Machine-learning estimates (not simulated directly):

Calculations on amorphous Y40Nb32Ge15Si13 oxide with ML-r2SCAN+rVV10 (remark: a learned potential made the glass) yield a formation energy E$_f$ of -3.12 eV per atom.
Calculations on non-crystalline W$_{15}$Ge$_{20}$Se$_{65}$ (at.%) with ML-r2SCAN+rVV10 (remark: a learned potential made the glass) yield a formation energy E$_f$ of -0.32 eV per atom.
With ML-r2SCAN+rVV10, we obtain for amorphous Ni43La38Hf19 oxide (remark: a learned potential made the glass) a formation energy E$_f$ of -3.03 eV per atom.
With ML-r2SCAN+rVV10, we obtain for amorphous Sb26Zr31As43 (remark: a learned potential made the glass) a formation energy E$_f$ of -0.52 eV per atom.
With ML-r2SCAN+rVV10, we obtain for non-crystalline Hf$_{0.55}$Al$_{0.24}$Y$_{0.21}$O$_{1.04}$N$_{0.49}$ (remark: a learned potential made the glass) a formation energy E$_f$ of -2.97 eV per atom.
Calculations on non-crystalline LaO$_{1.33}$N$_{0.12}$ with ML-r2SCAN+rVV10 (remark: a learned potential made the glass) yield a formation energy E$_f$ of -3.42 eV per atom.
Calculations on non-crystalline P$_{21}$Te$_{55}$Se$_{24}$ (at.%) with ML-r2SCAN+rVV10 (remark: a learned potential made the glass) yield a formation energy E$_f$ of 0.11 eV per atom.
Calculations on a-Co$_{72}$W$_2$B$_{23}$C$_3$ (at.%) with ML-DFT-r2SCAN (remark: a learned potential made the glass) yield a formation energy E$_f$ of 0.06 eV per atom.
With ML-r2SCAN+rVV10, we obtain for non-crystalline Y$_2$O$_3$–BaO–La$_2$O$_3$–SiO$_2$ (39.2 mol% Y$_2$O$_3$, 36.9 mol% BaO, 14.6 mol% La$_2$O$_3$, 9.2 mol% SiO$_2$) (remark: a learned potential made the glass) a formation energy E$_f$ of -3.58 eV per atom.
Calculations on non-crystalline In$_2$O$_3$–SnO$_2$–P$_2$O$_5$–MgO (29.7 mol% In$_2$O$_3$, 45.5 mol% SnO$_2$, 8.3 mol% P$_2$O$_5$, 16.6 mol% MgO) with ML-r2SCAN+rVV10 (remark: a learned potential made the glass) yield a formation energy E$_f$ of -2.00 eV per atom.
Calculations on non-crystalline B$_2$O$_3$–Ta$_2$O$_5$ (77 mol% B$_2$O$_3$, 23 mol% Ta$_2$O$_5$) with ML-r2SCAN+rVV10 (remark: a learned potential made the glass) yield a formation energy E$_f$ of -2.64 eV per atom.
With ML-DFT-r2SCAN, we obtain for a-Fe$_{62}$P$_{38}$ (at.%) (remark: a learned potential made the glass) a formation energy E$_f$ of -0.18 eV per atom.